Values estimated by a neural network (not calculations).

At the ML-r²SCAN level, rhombohedral Cu2Al5Be10Li3S20 (R-3m, #166) shows a Debye temperature (ΘD) of 551 K.
According to ML-r²SCAN, La3Zn4Ga3P3Se2 (P63mc) has a Debye temperature (ΘD) of 322 K.
At the ML-r²SCAN level, CoZn2 (Pa-3) shows a Debye temperature (ΘD) of 373 K.
At the ML-r²SCAN level, tetragonal P3Cu2Ag2 (P4/mmm, #123) shows a Debye temperature (ΘD) of 280 K.
At the ML-r²SCAN level, tetragonal Cd4AgO4 (I4/m, #87) shows a Debye temperature (ΘD) of 250 K.
At the ML-r²SCAN level, tetragonal Ca4Pt5Nb (P4/mmm, #123) shows a Debye temperature (ΘD) of 249 K.
According to ML-r²SCAN, orthorhombic Al4Ga2Sr (Cmmm, #65) has a Debye temperature (ΘD) of 347 K.
At the ML-r²SCAN level, monoclinic Al2GaCa2 (C2/m, #12) shows a Debye temperature (ΘD) of 390 K.
According to ML-r²SCAN, LaCoGe (I41md) has a Debye temperature (ΘD) of 267 K.
At the ML-r²SCAN level, tetragonal SnMn2Tm2 (P42/mnm, #136) shows a Debye temperature (ΘD) of 259 K.
According to ML-r²SCAN, monoclinic GaBiO3 (Cm, #8) has a Debye temperature (ΘD) of 322 K.
At the ML-r2SCAN+rVV10 level, C17H38W4O3 (P1) shows a Debye temperature (ΘD) of 251 K.
At the ML-r²SCAN level, orthorhombic Pd3MoLa4 (Pmm2, #25) shows a Debye temperature (ΘD) of 174 K.
At the ML-r²SCAN level, monoclinic Mo4Lu6Cl5O3 (C2/m, #12) shows a Debye temperature (ΘD) of 249 K.
At the ML-r2SCAN+U+rVV10 level, rhombohedral MnNaCs3Cl6 (R-3c, #167) shows a Debye temperature (ΘD) of 199 K.
According to ML-r²SCAN, tetragonal ZnPdYGe2 (I-4m2, #119) has a Debye temperature (ΘD) of 327 K.
At the ML-r²SCAN level, Cu3Zn(OH)6F2 (R-3m) shows a Debye temperature (ΘD) of 443 K.
According to ML-r²SCAN, rhombohedral BiGa3O6 (R-3, #148) has a Debye temperature (ΘD) of 432 K.
According to ML-r²SCAN, tetragonal Al4AgRhSr2 (P4/mmm, #123) has a Debye temperature (ΘD) of 302 K.
According to ML-r²SCAN, trigonal Mo2Ti2C3As2 (P-3m1, #164) has a Debye temperature (ΘD) of 579 K.
At the ML-r²SCAN level, hexagonal ordered MnSb0.75As0.25 (P-6m2, #187) shows a Debye temperature (ΘD) of 274 K.
According to ML-r²SCAN, monoclinic Mn2Cu3Y2 (C2/m, #12) has a Debye temperature (ΘD) of 302 K.
According to ML-r²SCAN, monoclinic Ga2Au2Sr (Pm, #6) has a Debye temperature (ΘD) of 182 K.
According to ML-r2SCAN+rVV10, rhombohedral BiGa (R3m, #160) has a Debye temperature (ΘD) of 176 K.